Estimates, from a fitted model

For each compound: ML-estimated electron affinity [eV]; ML-estimated point of fusion [K]; ML-estimated band gap [electron volts]; ML-estimated dielectric constant ε_∞
GaC3SeNCl5O | 3.34, 380, 3.76, 3.0
Zn0.84Sn1.16N2 | 4.63, 1500, 1.42, 6.6
BaCuSnS4 | 3.55, 1100, 1.88, 6.0
Sb2H18C6IN | 2.70, 420, 3.14, 3.2
Ru0.99P0.01O1.92 | 5.29, 1800, 0.63, 17
YSc3F12 | 2.53, 1600, 9.16, 2.0
Ga0.77O1.23N2 | 3.32, 650, 4.58, 2.8
TcK2Bi | 2.13, 930, 0.35, 8
SnBa2P2 | 2.41, 1400, 0.82, 10
Tl2Se3 (thallium(III) selenide) | 4.07, 650, 1.08, 11
Ga2Be6Si3O15 | 2.12, 1900, 7.43, 2.8
NaTlF2 | 1.32, 740, 4.58, 2.9
B2Sb2Te3Se3 | 4.21, 750, 1.00, 11
Zn4KAs3 | 2.59, 1200, 0.93, 11
Sr6Ta3Mn2C2N13 | 1.87, 1700, 1.97, 5.6
Na2KRh(CB)6 | 2.57, 1700, 1.57, 6.3
AgKSi2N2S2 | 2.20, 1100, 3.35, 4.1